{"formula": "NbTa3Ge2C2", "sg": "P3m1", "xc": "ML-DFT-PBEsol", "heat of formation [eV/atom]": -0.6}
{"formula": "SnZn2U2Sr4O13", "sg": "P2_1/c", "case": "for T = 300 K", "xc": "ML-r2SCAN+U", "monoisotopic lattice thermal conductivity [W/m·K]": 1.9}
{"formula": "amorphous Hf23Se77", "xc": "ML-r2SCAN+rVV10", "remark": "a learned potential made the glass", "per-atom formation energy [eV/atom]": -0.9}
{"formula": "Cd3Pb3O", "sg": "Fd-3m", "case": "(111)-oriented surface", "xc": "ML-DFT (r2SCAN)", "surface formation energy [J/m²]": 0.3}